Estimates from a network trained on simulations for materials that may not exist:

ML-r²SCAN shifted to the HSE06 gap+SOC predicts that Ag2Pb(CO3)2 (R-3) has a RI at 589 nm of 2.03.
ML-r²SCAN shifted to the HSE06 gap predicts that monoclinic Ba3La6Mg3Tl4Se21 (C2/c) has a RI at 589 nm of 3.22.
ML-r²SCAN+rVV10 shifted to the HSE06 gap gives triclinic Ge14H18N4O3 (P-1) a RI at 589 nm of 2.25.
ML-r²SCAN+rVV10 shifted to the HSE06 gap predicts that KMn2AuTe2 (C2/m) has a RI at 589 nm of 3.23.
ML-r²SCAN+rVV10 shifted to the HSE06 gap predicts that monoclinic Ga2At2PbCl9 (P2/c) has a RI at 589 nm of 2.11.
ML-r²SCAN+rVV10 shifted to the HSE06 gap gives Tl5GaBr6 (C2/m) a RI at 589 nm of 2.40.
ML-r²SCAN shifted to the HSE06 gap predicts that cubic SrMnVTeO8 (Fm-3) has a RI at 589 nm of 2.38.
ML-r²SCAN+rVV10 shifted to the HSE06 gap gives triclinic C13H10INO3S (P-1) a RI at 589 nm of 1.87.